Surrogate-model predictions

At the ML-estimated DFT-r2SCAN level, C migration by the vacancy mechanism in Si2N2O (Cmc21) (orthorhombic, on N's site, paired with a vacancy of N, charge 0) shows a migration barrier of 4.61 eV.
According to ML-DFT-r2SCAN, interstitial Be (Be_{i}) diffusion in zinc-blende boron nitride (q=+2) has a migration barrier of 1.81 eV.
At the surrogate DFT-HSE06 level, Al migration by the interstitial mechanism in Si (Fd-3m) (diamond-cubic, charge +3) shows a migration barrier of 1.19 eV.
According to ML-DFT-r2SCAN, interstitial Ta (Ta_{i}) diffusion in zinc-blende boron monoarsenide (q=+2) has a migration barrier of 2.62 eV.
According to ML-predicted DFT-HSE06, interstitial Ge (Ge_{i}) diffusion in corundum aluminium oxide (q=+2) has a migration barrier of 2.48 eV.
According to surrogate DFT-r2SCAN, Cr migration by the interstitial mechanism in SiC (F-43m) (3C, charge +2) has a migration barrier of 3.3 eV.
According to ML-DFT-r2SCAN, Co-vacancy-assisted migration of Co-site Hf in hcp cobalt metal has a migration barrier of 1.05 eV.
At the estimated DFT-r2SCAN level, interstitial Pd (Pd_{i}) diffusion in polar orthorhombic hafnium dioxide (q=+2) shows a migration barrier of 2.24 eV.
At the ML-predicted DFT-r2SCAN level, interstitial Co (Co_{i}) diffusion in zinc-blende ZnS (q=+3) shows a migration barrier of 1.16 eV.
According to ML-estimated DFT-HSE06, B migration by the interstitial mechanism in YF3 (Pnma) (orthorhombic, charge +3) has a migration barrier of 1.12 eV.
At the ML-predicted DFT-r2SCAN level, Ni-vacancy-assisted migration of Ni-site K in fluorite-type nickel disilicide shows a migration barrier of 3.23 eV.
At the estimated DFT-r2SCAN level, Ti-vacancy-assisted migration of Ti-site Hf in C54 titanium disilicide shows a migration barrier of 4.38 eV.
At the ML-estimated DFT-r2SCAN level, interstitial Si (Si_{i}) diffusion in aluminium nitride (AlN) (q=+2) shows a migration barrier of 1.37 eV.
According to ML-DFT-r2SCAN, interstitial Sb (Sb_{i}) diffusion in cadmium(II) telluride (CdTe) (q=+3) has a migration barrier of 1 eV.
At the surrogate DFT-HSE06 level, interstitial vanadium diffusion in germanium (Ge) (q=0) shows a migration barrier of 1 eV.
At the ML-DFT-HSE06 level, interstitial vanadium diffusion in ordered crystalline indium gallium zinc oxide (q=+4) shows a migration barrier of 1.46 eV.
At the surrogate DFT-r2SCAN level, Ar migration by the interstitial mechanism in HfSiO4 (I41/amd) (zircon-type, charge 0) shows a migration barrier of 0.23 eV.
At the ML-estimated DFT-HSE06 level, interstitial N (N_{i}) diffusion in garnet Y3Al5O12 (q=+1) shows a migration barrier of 1.89 eV.
At the ML-estimated DFT-HSE06 level, interstitial I (I_{i}) diffusion in gallium(III) arsenide (GaAs) (q=-1) shows a migration barrier of 0.99 eV.
According to ML-predicted DFT-r2SCAN, Fe migration by the interstitial mechanism in TiO2 (I41/amd) (anatase, charge +2) has a migration barrier of 0.79 eV.
According to estimated DFT-r2SCAN, Ni migration by the interstitial mechanism in MoS2 (P63/mmc) (bulk 2H, charge +2) has a migration barrier of 1.05 eV.
According to ML-predicted DFT-r2SCAN, In migration by the interstitial mechanism in GeO2 (P42/mnm) (rutile, charge +1) has a migration barrier of 0.57 eV.
According to ML-estimated DFT-r2SCAN, interstitial Ar (Ar_{i}) diffusion in zinc(II) oxide (ZnO) (q=0) has a migration barrier of 0.75 eV.
According to ML-predicted DFT-r2SCAN, O-vacancy-assisted migration of O-site Se in monoclinic zirconium oxide (q=+2) has a migration barrier of 2.35 eV.